Rough figures, taken from calculations and perturbed at random.

For the boron impurity occupying silicon site 1 in plane 2, surrounded by 4 Si, at an amorphous Zr0.50Si0.50 contact on silicon (sample 3), the energy change on segregation from the bulk at the approximate HSE06 + SOC level of theory is -0.9 eV.
Checked the approximate HSE06 (VASP, unrelaxed, k points: 2) energy change on segregation from the bulk for phosphorus incorporated in the film on the silicon site surrounded by 6 titanium and 3 silicon atoms (site 9) in sample 1 of silicon contacted with amorphous Ti0.50Si0.50 and got about -0.9 eV.
The approximate r2SCAN (VASP, relaxed) number for the energy change on segregation from the bulk of the As dopant occupying Si site 8 in the film of an a-Ti0.50(Si,Ge)0.50-on-Si0.5Ge0.5 contact (coordination 5 Ti + 2 Ge + 2 Si, sample 15) is -0.74 eV.
The approximate r2SCAN (VASP, relaxed, k points: 4) data give the energy change on segregation from the bulk for P substituting for Si in atomic layer 1 of the interface between amorphous Ti0.50(Si,Ge)0.50 and Si0.5Ge0.5 (site 3, coordinated by 4 Ti and 2 Si, sample 6) as -1.67 eV.
The energy change on segregation from the bulk that approximate r2SCAN (VASP, relaxed) assigns to Ga for Si in the film (site 7, with 4 Ti, 2 Ge and 2 Si as neighbours) at a contact of amorphous Ti0.33(Si,Ge)0.67 on Si0.5Ge0.5, sample 4 is about -0.64 eV.
Result for Sb_Ge (plane 1, site 3, 1 Ti + 3 Si coordination) in a-Ti0.50(Si,Ge)0.50/Si0.5Ge0.5 interface sample 21, approximate r2SCAN (VASP, relaxed, spin orbit: False) level, energy change on segregation from the bulk: about -0.9 eV.
For a substitutional sulfur impurity at the amorphous-Ti0.50Si0.50-on-Si contact (sample 13, atomic plane 1, Si site 2, first shell of 2 Ti and 3 Si), approximate r2SCAN (Ansatz, on VASP's structure) gives the energy change on segregation from the bulk as about -1.77 eV.
Here the energy change on segregation from the bulk for the gallium impurity occupying silicon site 4 in plane 4, surrounded by 4 Si, at an amorphous Ti0.33Si0.67 contact on silicon (sample 1) is given by approximate r2SCAN (VASP, relaxed, k points: 4) as -0.29 eV.
Q: What is the approximate HSE06 (VASP, unrelaxed) energy change on segregation from the bulk for Sn for Ge in plane 1 (site 3, with 1 Ti, 2 Ge and 1 Si as neighbours) at a contact of amorphous Ti0.33(Si,Ge)0.67 on Si0.5Ge0.5, sample 2? A: -0.31 eV.
Going by approximate HSE06 (VASP, unrelaxed), the energy change on segregation from the bulk for the Al-for-Ge substitution at site 4 in plane 1 of the a-Ti0.50(Si,Ge)0.50-on-Si0.5Ge0.5 contact (coordination 3 Ti + 2 Ge + 1 Si, sample 9) should be about -0.64 eV.
